Surrogate-model predictions

Compound; Space group; System; Theory; Result
monoclinic hafnium oxide; -; Oᵢ–Al_Hf; ML-HSE06 hybrid DFT; pairing energy (Al_Hf⁻¹ + Oᵢ⁻² ⇌ (Al_Hf–Oᵢ)⁻³, energy cost of separating the pair) 0.03 eV
4H-silicon carbide; -; Sn_Si–O_C; ML-HSE06 hybrid DFT; pairing energy (O_C⁺² + Sn_Si⁰ ⇌ (O_C–Sn_Si)⁺², energy cost of separating the pair) 0.37 eV
monoclinic ZrO2; P21/c; Ca on Zr's site next to S on O's site; ML-estimated HSE06 hybrid DFT; pairing energy (Ca_Zr⁻² + S_O⁰ ⇌ (Ca_Zr–S_O)⁻², energy cost of separating the pair) 0.33 eV
cubic indium oxide; -; Cuᵢ–Mg_In; ML-HSE06 hybrid DFT; pairing energy (Mg_In⁰ + Cuᵢ⁺² ⇌ (Mg_In–Cuᵢ)⁺², energy cost of separating the pair) 1.3 eV
β-silicon nitride; -; Ta_Si–Si_N; estimated HSE06 hybrid DFT; pairing energy (Si_N⁻¹ + Ta_Si⁻¹ ⇌ (Si_N–Ta_Si)⁻², energy cost of separating the pair) 0.84 eV
wurtzite aluminum nitride; -; Zn_Al–K_Al; ML-predicted HSE06 hybrid DFT; pairing energy (Fermi level in the middle of the gap, energy cost of separating the pair) -0.92 eV
corundum (alumina); -; Oᵢ–Li_Al; ML-estimated HSE06 hybrid DFT; pairing energy (Fermi level in the middle of the gap, energy cost of separating the pair) 0.63 eV
hexagonal gallium nitride; -; C_N–Ba_Ga; surrogate HSE06 hybrid DFT; pairing energy (Ba_Ga⁺¹ + C_N⁺³ ⇌ (Ba_Ga–C_N)⁺⁴, energy cost of separating the pair) 3.05 eV